Learned estimates of DFT results for real and hypothetical materials (not first-principles results):

[ML-r2SCAN] B36 C1 Ca3 Si9 (R3m, rhombohedral): electron effective mass = 0.50 m₀
[ML-r²SCAN+rVV10 with HSE06 band edges] single-layer antimonene/Nb(110) interface (remark: this method failed a lab check): n-type Schottky barrier = 0.76 eV
[ML-HSE06] Mg3 S1 Se2 (Cc, monoclinic), Br_S (remark: further charges may be stable): acceptor level (0/-) above Ev = 3.90 eV
[ML-r²SCAN+rVV10 with HSE06 band edges] single-layer GaSe/Rh(111) interface (remark: this method failed a lab check): n-type Schottky barrier = 1.07 eV
[ML-r2SCAN] Fe1 Hf1 Nb1 Rh3 Sc6 (P-6m2, hexagonal): estimated band gap = 0.00 eV
[ML-HSE06+SOC] InSb₀.₄₃₇₅P₀.₅₆₂₅–Ga₀.₈₇₅Al₀.₁₂₅Sb heterointerface, pseudomorphic on In₀.₃₁₂₅Ga₀.₆₈₇₅Sb(001) (remark: this method failed a lab check): barrier height for holes going from the first layer to the second layer = -0.36 eV
[ML-r²SCAN with HSE06 band edges] RaP3 (C2/m), S on P's site (remark: further charges may be stable): acceptor level (0/-) above Ev = 0.96 eV
[ML-r²SCAN+rVV10 with HSE06 band edges] monolayer MoSe2 on Fe(110) (remark: this method failed a lab check): n-type Schottky barrier = 0.79 eV
[ML-r2SCAN] Cu4 La1 (Imma, orthorhombic), (105) face: work function = 3.33 eV
[ML-r²SCAN+rVV10] Ru(0001) bonded to ZrO2-terminated cubic perovskite-structured BaZrO₃(001) (remark: this method failed a lab check): ideal work of separation (W_sep) = 1.43 J/m²
[ML-r²SCAN+rVV10] Bi14 Br16 Se1 (P-1, triclinic), (110) face: VBM depth below vacuum = 5.76 eV
[ML-r²SCAN+rVV10] Pnma SrRuO3(100) on Pnna GeAsSe(001) (remark: this method failed a lab check): separation work = 0.64 J/m²